## P4ThY3(010) slab [Cmmm]
ML-r²SCAN+rVV10 results
WF: 3.27 eV

## amorphous Ta42Si37La21 oxynitride with 40% N
ML-r²SCAN results
remark: a learned potential made the glass
ΔEf: -2.30 eV per atom